However they are worded, all statements below give machine-learned estimates of the named method's results, not calculations or measurements. Some random noise has been added.

Turning to substitutional germanium at the titanium monoboride/silicon (110) interface (remark: an idealized interface), the ML-predicted r2SCAN interfacial segregation energy (energy at the preferred interface site, taking the semiconductor interior as zero) amounts to about -0.31 eV.
The table lists the ML-predicted r2SCAN+rVV10 relaxed separation work for a film of copper (111) on molybdenum trioxide (100) (molybdite structure) with 7.0 atoms/nm² of oxygen at the interface (remark: this method failed a lab check: a work of adhesion's change between two substrates) as 0.5 J/m2.
The short answer is that the ML-predicted HSE06 binding energy (positive if they attract) (between neutral defects) for a nearest-neighbor In_Ge–Ni_i pair in α-germanium is 0.9 eV.
Checked the ML-predicted r2SCAN best-site segregation energy (interface minus semiconductor interior) for an interstitial zinc atom sitting between the calcium film and the silicon (001) surface (remark: an idealized interface) and got about -1.6 eV.
For the segregation energy (final minus initial energy as the dopant leaves the semiconductor interior for the best interface site) for a substitutional aluminum atom where Y₅Ge₃ meets germanium (111) (remark: an idealized interface), the ML-predicted r2SCAN value is -1.05 eV.
We consider the Br-W pair (Br_Se–W_i) in 2H-WSe2, for which the ML-predicted HSE06 association energy (positive if bound) for neutral defects is -0.19 eV.
Here the segregation energy (energy change on moving the dopant from inside the semiconductor to its most stable interface site) for an extra palladium atom between lattice sites at the interface that silicon (110) forms with iridium (remark: an idealized interface) is given by ML-predicted r2SCAN as -1.46 eV.
